Estimates for ideal, clean interfaces

Task: estimate the surrogate r²SCAN+rVV10 result for I4/mcm Hf2Ge(112) on P212121 BaSiO3(001) (remark: this method failed a lab check: work of separation).
Answer: work of separation 1.7 J/m²

Q: What does surrogate r²SCAN+rVV10 give for Pnma LaGaO3(001) on Pnma LaScO3(100)?
A: The work of separation is 2.87 J/m².

Q: What does surrogate r²SCAN+rVV10 give for P-6m2 LiPd (0001) with a Pm-3n Nb3Te (111) overlayer?
A: The work of separation is 3.56 J/m².

Task: estimate the surrogate r²SCAN+rVV10 result for Tl (0001) on TaN-terminated ε-TaN-structured TaN (0001) (remark: this method has passed no lab check, and failed one on pairs that react).
Answer: work of separation 1.16 J/m²

Task: estimate the surrogate r²SCAN+rVV10 result for I-4 ZnGa2S4 (100) with a P6/mmm HfB2 (11-20) overlayer (remark: this method failed a lab check: work of separation).
Answer: work of separation 1.54 J/m²

Task: estimate the surrogate r²SCAN+rVV10 result for Fm-3m Co2MnAl (100) with a Fm-3m ThP (100) overlayer.
Answer: work of separation 3.05 J/m²

Q: What does surrogate r²SCAN+rVV10 give for Im-3m W(111) on F-43m AlP(100) (remark: this method failed a lab check: work of separation)?
A: The work of separation is 3.61 J/m².

Task: estimate the surrogate r²SCAN+rVV10 result for Li (110) on PtSi (111) (remark: this method has passed no lab check, and failed one on pairs that react).
Answer: work of separation 2.48 J/m²

Q: What does surrogate r²SCAN+rVV10 give for Fm-3m Na2Te (110) with a Pm-3m Ti3AlN (111) overlayer (remark: this method failed a lab check: work of separation)?
A: The work of separation is 1.02 J/m².

Task: estimate the surrogate r²SCAN+rVV10 result for P6/mmm HfB2 (11-20) with a Fm-3m Ag (100) overlayer.
Answer: work of separation 2.73 J/m²

Q: What does surrogate r²SCAN+rVV10 give for C2/m TaAs2(10-1) on P4/mmm FePt(001)?
A: The work of separation is 3.58 J/m².

Q: What does surrogate r²SCAN+rVV10 give for Pnma BaCu2Se2 (100) with an I4/mmm Ba2ZrO4 (001) overlayer?
A: The work of separation is 1.24 J/m².

Task: estimate the surrogate r²SCAN+rVV10 result for Pm-3m YAg (110) with an I4/mmm HfH2 (101) overlayer.
Answer: work of separation 1.94 J/m²

Task: estimate the surrogate r²SCAN+rVV10 result for P6_3/mmc BaAgSb (0001) with a P6/mmm YCu5 (11-21) overlayer (remark: this method failed a lab check: work of separation).
Answer: work of separation 0.94 J/m²

Q: What does surrogate r²SCAN+rVV10 give for Fm-3m NdTe (100) with a P4/mmm TaRu (101) overlayer?
A: The work of separation is 2.21 J/m².

Task: estimate the surrogate r²SCAN+rVV10 result for K (110) on LaOCl (001) (remark: this method failed a lab check: a work of adhesion's change between two substrates).
Answer: work of separation 0.35 J/m²

Task: estimate the surrogate r²SCAN+rVV10 result for P2/c InNbO4 (110) with a R-3c LaAlO3 (10-14) overlayer.
Answer: work of separation 2.1 J/m²

Q: What does surrogate r²SCAN+rVV10 give for P6_3mc CdS (10-10) with a P4/mmm Sr2Nb5O9 (001) overlayer (remark: this method failed a lab check: work of separation)?
A: The work of separation is 1.05 J/m².

Q: What does surrogate r²SCAN+rVV10 give for Ir (111) on Mo2C (110) (remark: this method has passed no lab check, and failed one on pairs that react)?
A: The work of separation is 4.65 J/m².

Task: estimate the surrogate r²SCAN+rVV10 result for Fm-3m ZrN(100) on I4/mcm Co2B(101).
Answer: work of separation 3.25 J/m²

Task: estimate the surrogate r²SCAN+rVV10 result for Pbca ZnAs (010) with a P-3m1 Ta2C (01-11) overlayer (remark: this method failed a lab check: work of separation).
Answer: work of separation 2.06 J/m²

Q: What does surrogate r²SCAN+rVV10 give for In(101) on ThO2(111) (fluorite structure) (remark: this method failed a lab check: a work of adhesion's change between two substrates)?
A: The work of separation is 0.54 J/m².

Task: estimate the surrogate r²SCAN+rVV10 result for Fm-3m TaC (100) with a Fm-3m ZrC (100) overlayer.
Answer: work of separation 1.39 J/m²

Task: estimate the surrogate r²SCAN+rVV10 result for P-4m2 AlInAs2 (100) [zincblende (110)] with an I-42m Cu2CdSiTe4 (110) overlayer.
Answer: work of separation 0.8 J/m²